Approximate values from a learned model for materials that may not exist (not simulated directly).

[ML-HSE06 with spin–orbit coupling] Al0.75Ga0.25As0.5625Sb0.4375/AlP on GaAs(001) (remark: this method failed a lab check): valence band offset ΔE_v (positive if lower in AlP) = 1.2 eV
[ML-r²SCAN] non-crystalline Ge31.8Al2.8O60.9N4.6 (remark: a learned potential made the glass): per-atom formation energy = -2.0 eV atom⁻¹
[ML-r2SCAN+rVV10] AuIn2(111)/monolayer PbI2 junction: unrelaxed work of adhesion = 0.2 J m-2
[an ML model of the study of adsorption in HSE06 (starting from r2SCAN's structures)] Sr2ScPd7P3 (space group I-4m2), (112) surface: H adsorption energy (HSE06) = -0.6 eV
[ML-r2SCAN+rVV10 with HSE06 band edges] cubic SrF2(111) covered by α-Al(100), coincidence cell 2 (remark: this method failed a lab check): electron Schottky barrier = 2.5 eV
[ML-r2SCAN+rVV10 with HSE06 band edges] R-3m Bi2Se3(0001) on F-43m InP(110): valence band offset ΔE_v (positive if lower in InP) = -0.4 eV
[ML-r²SCAN] body-centered tetragonal In, dilute limit of Co doping: enthalpy of dissolution of the solute from its elemental form = 1.5 eV
[an ML model of a learned potential] non-crystalline germanium-silicon-tellurium-selenium (22 at.% Ge, 24 at.% Si, 10 at.% Te and 44 at.% Se): density = 3.9 g/cm3
[ML-r²SCAN] a-SiO2/(Cs,Ti)O_x/a-HfO2 (Cs:Ti = 75:25 in the interlayer) (remark: a learned potential made the glass; this method failed a lab check; the HfO2 is largely crystalline): ΔV_T = -1.72 V
[ML-r²SCAN] SrReH9 (space group P6_3/mmc): estimated bandgap energy = 4.2 eV
[ML-r²SCAN] MgOsH8(210) (space group I-4), from the bulk band edges: E_vac − E_VBM = 6.8 eV
[ML-r2SCAN and r2SCAN+rVV10] B2S3 (space group R3): electronic part of the relative permittivity (ε_el) = 4.6
[ML-r²SCAN] LiMg3Mo2O9 (space group Cmcm): bulk modulus K = 118 GPa
[ML-HSE] GaNbO4 (space group C2/m), O-site F (remark: further charges may be stable): transition level ε(+/0) measured from the VBM = 4.1 eV
[ML-r²SCAN] TiAl5TlHO3F15 (space group I-4): formation energy per atom = -3.4 eV atom⁻¹
[ML-HSE06 with spin–orbit coupling] InxAl1−xP (x = 0.8125)/Al0.4375Ga0.5625As0.3125Sb0.6875, (001) orientation, at the in-plane lattice constant of InP (remark: this method failed a lab check): valence band offset ΔE_v (positive if lower in Al0.4375Ga0.5625As0.3125Sb0.6875) = -0.9 eV
[an ML model of a learned potential] amorphous As46Si14S23Te17: density = 3.7 g/cm3
[ML-r2SCAN+U] CaLaMn15FeCoO30 (space group P-1) (remark: without LO-TO splitting): highest-frequency Γ mode without LO–TO splitting = 667 cm^-1
[ML-r²SCAN] CaMg2Sc2O6 (space group Cmcm): m_h = 1.6 m₀
[ML-r²SCAN] non-crystalline cobalt-nickel-tellurium (76 at.% Co, 15 at.% Ni and 9 at.% Te) (remark: a learned potential made the glass): energy of formation ΔE_f = 0.1 eV atom⁻¹
[ML-r2SCAN+rVV10 with HSE06 band edges] Cs4HgCdAsP (space group R3m), Cd-site vacancy, in the growth regime where the defect forms most readily (remark: further charges may be stable): defect formation enthalpy with the Fermi energy at midgap = 1.0 eV
[ML-r²SCAN] LuAlO3(21-30) (space group P6_3/mmc): E_vac − E_VBM = 5.7 eV
[ML-r2SCAN+rVV10 with HSE06 band edges] cubic Si(100) on top of cubic InAs(110), coincidence cell 3: valence band offset ΔE_v (positive if lower in InAs) = 0.2 eV
[ML-r²SCAN] Ge6NiAl (space group Pm-3): estimated bandgap energy = 0.0 eV
[an ML model of a learned potential] non-crystalline arsenic-antimony-selenium (25 at.% As, 21 at.% Sb and 54 at.% Se): density = 4.7 g/cm3
[an ML model of the study of adsorption in HSE06 (starting from r2SCAN's structures)] Zn3Ge3Pd4Pt2(10-17) (space group R-3m): H adsorption energy (HSE06) = -0.2 eV
[ML-r²SCAN] Sr2NiIr2 (space group Immm), neutral Ni vacancy, Ni-rich: formation enthalpy = 1.0 eV
[ML-r2SCAN+rVV10] Sn3O5Te (space group P1): unscreened plasma frequency = 1.4 eV
[ML-r²SCAN] Sc4GaNCu2 (space group P2/m): unscreened plasma frequency = 2.9 eV
[ML-r²SCAN] K4Al23 (space group Pm-3n): formation energy per atom = 0.0 eV atom⁻¹
[ML-r2SCAN+rVV10] tetragonal BiOF(001)/hexagonal InN(10-10) interface (remark: this method failed a lab check): work of separation = 0.9 J m-2
[ML-r2SCAN+rVV10] Y2S (space group R-3m): bulk modulus K = 63 GPa